Machine-learning estimates, not calculations

Within surrogate HSE06 hybrid DFT, H migration by the interstitial mechanism in LaAlO3 (R-3c) (rhombohedral, charge -1) is found to have a migration barrier of 1.08 eV.

Within surrogate HSE06 hybrid DFT, the (Au_Ge + Si_Ge) complex in Ge (germanium) is found to have a binding energy for Au_Ge^- + Si_Ge^0 -> (Au_Ge-Si_Ge)^- (> 0 is attractive) of -0.02 eV.